README: all listed values are machine-learned estimates of what the stated method would give and should not be cited as calculations or measurements. Some random noise has been added.

Question: For diamond-cubic germanium (Fd-3m) containing the Zn interstitial attached to a complex of one vacancy and three C on adjoining lattice sites, what is the incremental binding energy (separate cluster and interstitial minus the combined complex, all neutral) in estimated HSE06? Answer: 5.1 eV.
The segregation energy (minimum dopant energy over interface sites minus its energy within the semiconductor) that estimated r2SCAN assigns to one Fe atom in an interstitial position at the interface that Si(001) forms with Sn (white tin) (remark: an idealized interface) is -1.2 eV.
Using estimated HSE06, we find that the binding energy E_b (neutral defects, positive if bound) for the Ag(i)–Al(i) pair in rutile GeO2 is 0.2 eV.
For Co at an interstitial site at the interface between Mo and Ge(001) (remark: an idealized interface), the estimated r2SCAN bulk-to-interface transfer energy (dopant energy at the best interface site minus that in the semiconductor) is -2.5 eV.
The short answer is that the estimated HSE06 total binding energy (energy released on assembling the neutral cluster from isolated neutral defects) for a cluster of three Zn and one Se substituted next to a vacancy in Si-I is 8.0 eV.
Turning to Mn on Sn's site next to interstitial Cl in rutile SnO2 (P42/mnm), the estimated HSE06 association energy (neutral pair from neutral constituents, positive = bound) amounts to 1.4 eV.
The value we adopt for the estimated HSE06 total binding energy of a single AlSeV defect in diamond cubic Si (Fd-3m) (remark: all defects neutral) is about 4.5 eV.
[estimated HSE06] The interstitial binding energy (relative to the existing neutral cluster and a distant neutral interstitial, positive if bound) for diamond cubic Si (Fd-3m) containing interstitial Cu attached to a monovacancy with three C substituted in its first shell is about 3.5 eV.
[estimated r²SCAN+rVV10] The relaxed separation energy per unit area for CuAu(101)/WO3(001) with a sheet density of 6.5e14 F atoms per cm² between film and substrate (remark: this method failed a lab check: a work of adhesion's change between two substrates) is 0.8 J m-2.
For the Bi<sub>O</sub>-H<sub>O</sub> associate in C-type yttrium(III) oxide, we find the estimated HSE06 binding energy of the complex (neutral defects, positive if bound) to be 0.2 eV.
For a vacancy of Cu next to N on O's site in Cu2O (Pn-3m), the estimated HSE06 binding energy for neutral pair from neutral constituents (energy cost of separating the pair) is -0.03 eV.
The estimated HSE06 prediction for the pairing energy (positive if bound) for neutral defects of a complex of Fe in an interstitial position and Te substituting for O in monoclinic gallium oxide is -0.6 eV.
Within the estimated r2SCAN approximation, the minimum segregation energy (interface minus semiconductor interior, at the most favourable site) for one Se atom in place of a host Si atom located at the Si(001)/ScNi2Ga boundary (remark: an idealized interface) takes the value -1.98 eV.
In estimated r²SCAN+rVV10, the relaxed work of separation (impurity left on the energetically preferred surface) associated with an overlayer of Ir(001) on Bi2O3(010) with H at an areal density of 3.3 nm^-2 at the buried interface (remark: this method failed a lab check: a work of adhesion's change between two substrates) is 1.4 J m-2.
